Machine-learning estimates, not calculations

α-Al2O3, nearest-neighbour pair of the Ca-on-Al substitution and the Re-on-Al substitution by ML-estimated HSE06 (remark: shallow levels aren't counted) → 0/-1 thermodynamic level (from VBM) 5.13 eV
wurtzite GaN, Co interstitial next to an extra, interstitial Ga atom by surrogate HSE06 (remark: shallow levels aren't counted) → location of ε(+1/0) above the valence band edge 2.98 eV
monoclinic HfO2 in P21/c, complex of Mn replacing a Hf atom and an O interstitial by ML-HSE06 (remark: shallow levels aren't counted) → E(-4/-5) − E_VBM 5.39 eV
4H-SiC in P63mc, In on C's site next to P on C's site by estimated HSE06 (remark: shallow levels aren't counted) → +2/+1 ionization level above the VBM 0.69 eV